Properties predicted by machine learning for real and hypothetical materials (not simulated directly)

Within ML-r²SCAN shifted to the HSE06 gap, Ba2Cu2Cr2Te2O13 (No. 15) is found to have a refractive index at 589 nm of 2.01.
Within ML-r²SCAN shifted to the HSE06 gap, YDy3S6 (P21/m) is found to have a refractive index at 589 nm of 2.69.
Within ML-r²SCAN shifted to the HSE06 gap, K2LiSb3O9 (No. 201) is found to have a refractive index at 589 nm of 1.82.
Tl2SrTe2 (No. 166) was studied in ML-r²SCAN+rVV10 shifted to the HSE06 gap, where its refractive index at 589 nm equals 3.55.
Within ML-r²SCAN+U+rVV10 shifted to the HSE06 gap, Mn5(CrO3)4Cl2 (P21/c) is found to have a refractive index at 589 nm of 2.15.
Cs2Mg2S3 (No. 12) was studied in ML-r²SCAN+rVV10 shifted to the HSE06 gap, where its refractive index at 589 nm equals 2.00.
Within ML-r²SCAN+rVV10 shifted to the HSE06 gap, Tl4Mg3Br10 (No. 139) is found to have a refractive index at 589 nm of 2.12.
Within ML-r²SCAN shifted to the HSE06 gap with spin–orbit coupling, Cs2HfBr4F2 (No. 139) is found to have a refractive index at 589 nm of 1.78.
Be3Nb3H3N8 (No. 175) was studied in ML-r²SCAN shifted to the HSE06 gap, where its refractive index at 589 nm equals 2.75.
Ca5CdTe6 (No. 12) was studied in ML-r²SCAN+rVV10 shifted to the HSE06 gap, where its refractive index at 589 nm equals 2.83.
Within ML-r²SCAN+rVV10 shifted to the HSE06 gap, C12H28N6NiS2 (No. 2) is found to have a refractive index at 589 nm of 1.70.
BiInTeS2 (No. 11) was studied in ML-r²SCAN shifted to the HSE06 gap with spin–orbit coupling, where its refractive index at 589 nm equals 4.28.
CaGaCl5 (R-3) was studied in ML-r²SCAN+rVV10 shifted to the HSE06 gap, where its refractive index at 589 nm equals 1.70.
Within ML-r²SCAN shifted to the HSE06 gap, CsRbTl2F4 (No. 10) is found to have a refractive index at 589 nm of 1.76.
Within ML-r²SCAN shifted to the HSE06 gap, Li4Lu4SiGe3O16 (No. 82) is found to have a refractive index at 589 nm of 1.82.
BeMg14ZnO16 (Pmmm) was studied in ML-r²SCAN shifted to the HSE06 gap, where its refractive index at 589 nm equals 1.71.